Neural-network predictions for known or invented materials (not first-principles results).

Q: What does ML-r2SCAN+U shifted to the HSE06 gap give for AgCoIrF$_{6}$ (P-31c)?
A: The Abbe number is 37.4.

Task: estimate the ML-r2SCAN+rVV10 shifted to the HSE06 gap result for C11H9IO4S (Pc).
Answer: Abbe number 21.5

Q: What does ML-r2SCAN shifted to the HSE06 gap give for Sr$_{2}$Ti$_{4}$O$_{9}$F$_{2}$ (C2/m)?
A: The Abbe number is 25.1.

Q: What does ML-r2SCAN+U shifted to the HSE06 gap give for SrCaInF$_{7}$ (Pnma)?
A: The Abbe number is 93.

Task: estimate the ML-r2SCAN shifted to the HSE06 gap result for Cs$_{2}$AgPO$_{4}$ (Cmc2$_{1}$).
Answer: Abbe number 44.0

Task: estimate the ML-r2SCAN+U shifted to the HSE06 gap result for RbFeB$_{4}$O$_{6}$Br$_{3}$ (P2$_{1}$/c).
Answer: Abbe number 49.0

Task: estimate the ML-r2SCAN+rVV10 shifted to the HSE06 gap result for Rb$_{2}$LaCeTe$_{4}$ (P2/m).
Answer: Abbe number 14.4

Q: What does ML-r2SCAN+U+rVV10 shifted to the HSE06 gap give for trigonal RbCrSnCl6 (P312, no. 149)?
A: The Abbe number is 13.8.

Task: estimate the ML-r2SCAN shifted to the HSE06 gap result for Sc$_{7}$Sn$_{7}$PtF$_{53}$ (P2$_{1}$).
Answer: Abbe number 61.8

Q: What does ML-r2SCAN+U shifted to the HSE06 gap give for Ba5Nb5FeO19 (Pbcn)?
A: The Abbe number is 23.9.

Q: What does ML-r2SCAN+U shifted to the HSE06 gap give for Sr$_{4}$MgTi$_{2}$V$_{5}$O$_{20}$ (Pm)?
A: The Abbe number is 14.4.

Q: What does ML-r2SCAN shifted to the HSE06 gap give for Sc2ZrO4(CO3) (P-4)?
A: The Abbe number is 41.4.

Task: estimate the ML-r2SCAN+U shifted to the HSE06 gap result for Sr2Co(PO4)2 (P21/c).
Answer: Abbe number 67

Task: estimate the ML-r2SCAN with independent particles and HSE06's gap result for La$_{2}$Ge$_{2}$O$_{5}$Se$_{2}$ (I4/mmm).
Answer: Abbe number 15.7

Task: estimate the ML-r2SCAN+rVV10 shifted to the HSE06 gap result for AgSn$_{2}$CrCl$_{8}$ (P2/m).
Answer: Abbe number 11.1

Q: What does ML-r2SCAN shifted to the HSE06 gap give for Al$_{4}$IrF$_{15}$ (Pc)?
A: The Abbe number is 86.

Task: estimate the ML-r2SCAN+rVV10 shifted to the HSE06 gap result for C13H10Br2O3 (P-1).
Answer: Abbe number 19.1

Q: What does ML-r2SCAN+rVV10 shifted to the HSE06 gap give for C$_{12}$H$_{18}$ClSnI$_{3}$ (P2$_{1}$)?
A: The Abbe number is 14.4.

Q: What does ML-r2SCAN shifted to the HSE06 gap give for KPTeO$_{3}$F$_{4}$ (P-1)?
A: The Abbe number is 45.5.

Q: What does ML-r2SCAN+U shifted to the HSE06 gap give for KBiBr$_{5}$ (C2/c)?
A: The Abbe number is 5.58.

Task: estimate the ML-r2SCAN+rVV10 shifted to the HSE06 gap result for SrS$_{2}$F$_{10}$ (C2/c).
Answer: Abbe number 49.7

Q: What does ML-r2SCAN+U shifted to the HSE06 gap give for AlNi(SO$_{4}$)(OH)$_{3}$ (Pnma)?
A: The Abbe number is 75.

Q: What does ML-r2SCAN shifted to the HSE06 gap give for tetragonal RbPPoO3F4 (No. 115)?
A: The Abbe number is 36.2.

Task: estimate the ML-r2SCAN shifted to the HSE06 gap result for Er$_{3}$SiO$_{4}$(SO$_{3}$)$_{2}$F (Pnna).
Answer: Abbe number 55.4